Estimates, from a fitted model

# ML-estimated bulk modulus [GPa]; ML-estimated highest zone-centre phonon frequency [cm⁻¹]
Ti₂AlC₀.₇N₀.₃: 150 660
Ag2Sn5Se2S4: 38.1 280
Hg₂Al₂SrO₆: 108 840
Ag3Te2Ba: 41.8 140
Zn₂SnNaF₇: 56 530
GdO₂: 160 740
SnCs₄F₆: 19.5 340
SnNb₂N: 188 540
Cd₀.₃₇Mg₀.₆₃CO₃: 104 1500
Ba3Ru2O7: 130 650
MnP₀.₀₈RuAs₀.₉₂ (P6̄2m): 140 320
HNa₃Rh₂O₆: 79 1200
Mn5GeO10: 155 750
Mg₀.₃₅Mn₀.₆₅Cr₂O₄: 198 680
Fe₂ZnAl₂Te₃Se₄: 41.6 370
Cu₂P: 118 320
Fe₁.₇Mg₀.₃AlO₄: 183 750
Gd₂Si₄N₆C: 160 1100
Ag₀.₆₄Te₀.₃₆: 59 160
In₂N: 76 440
ZrCa₃O₅: 113 690
Ni₁.₀₄Sb₁.₉₆Ti₅: 116 330
FeBaSbF (Cmme): 54 290
Ir₀.₉Re₀.₁: 353 200
K4P2O7: 34.9 1100
Fe2.925Sr0.0405Ca0.0405Mg0.069Al1.9Si3O12: 178 1000
V₀.₀₃Ti₀.₉₇O₀.₉₈: 204 570
Ni₂As: 165 280
GaBa₂H₇: 29.4 1700
Rb₀.₉Cs₀.₁Br: 14.1 99
Ir₂V₄O: 268 460
Cu₀.₁₁Mn₀.₈₉: 100 300